ML estimates for real and hypothetical materials (not simulated directly)

With ML-r2SCAN, we obtain for KAgTeF6 (P3) a hole mass (along c) of 24.8 m_e.
With ML-r2SCAN, we obtain for Gd6Sm18Se3SO48 (P-1, No. 2) a hole mass (along c) of 7.7 m_e.
With ML-r2SCAN, we obtain for YSr2SbO6 (C2/m, No. 12) a hole mass (along c) of 2.67 m_e.
With ML-r²SCAN+rVV10, we obtain for Hf6O3N6 (P63/m, No. 176) a hole mass (along c) of 0.80 m_e.
Calculations on TlMnCl2F (P4/mmm) with ML-r²SCAN+U yield a hole mass (along c) of 2.74 m_e.
Calculations on CrScI6 (P-31c, No. 163) with ML-r²SCAN+U+rVV10 yield a hole mass (along c) of 1.94 m_e.
With ML-r2SCAN, we obtain for Rh2Ni2ZnLa2I2O16 (P21/c, No. 14) a hole mass (along c) of 13.4 m_e.
Calculations on TlK2SbI6 (R3, No. 146) with ML-r²SCAN+rVV10 yield a hole mass (along c) of 0.31 m_e.
With ML-r²SCAN+rVV10, we obtain for Li5Np3TcBr18Cl6 (R-3) a hole mass (along c) of 6.5 m_e.
With ML-r2SCAN, we obtain for Ba3Si2O7 (Fmm2) a hole mass (along c) of 6.8 m_e.
Calculations on Bi7Eu3Ca6NaRb2 (Cmcm, No. 63) with ML-r²SCAN+rVV10 yield a hole mass (along c) of 24.8 m_e.
With ML-r²SCAN+rVV10, we obtain for VAlY3Te7 (P63, No. 173) a hole mass (along c) of 1.66 m_e.
Calculations on Al31Ge16SbS16 (P1, No. 1) with ML-r2SCAN yield a hole mass (along c) of 1.29 m_e.
With ML-r²SCAN+rVV10, we obtain for ordered Cs0.5Na0.5KTe (P-3m1, No. 164) a hole mass (along c) of 2.39 m_e.
Calculations on Pb2Tl3Np4Cs3O18 (Cc, No. 9) with ML-r2SCAN yield a hole mass (along c) of 6.5 m_e.
With ML-r²SCAN+U, we obtain for Sb2PaUO8 (I-4m2, No. 119) a hole mass (along c) of 11.4 m_e.